Estimated by a model fitted to DFT

crystal, functional, remark, result
P-3m1 NiTe2(0001) on Fd-3m YRh2(111), ML-estimated r²SCAN+rVV10, -, work of separation (WoS) 2.4 J/m2
AgInTe2(001)/NdOCl(001), ML-estimated r²SCAN+rVV10, -, work of separation (WoS) 0.21 J/m2
Co2AlSi2(0001)/KLaTe2(0001), ML-estimated r²SCAN+rVV10, this method failed a lab check: work of separation, work of separation (WoS) 0.38 J/m2
HfTe3(001)/ScPt(111), ML-estimated r²SCAN+rVV10, -, work of separation (WoS) 1.51 J/m2
Ti2C(110)/NbB2(10-11), ML-estimated r²SCAN+rVV10, -, work of separation (WoS) 4.11 J/m2
NaTaO3(001)–Al(111) interface, ML-estimated r²SCAN+rVV10, this method failed a lab check: a work of adhesion's change between two substrates, interfacial cleavage energy 0.96 J/m2
YP(100)/Ti2AlN(10-10), ML-estimated r²SCAN+rVV10, -, work of separation (WoS) 1.16 J/m2
Ba2Nb5O9(001)/LaSe(100), ML-estimated r²SCAN+rVV10, -, work of separation (WoS) 2.4 J/m2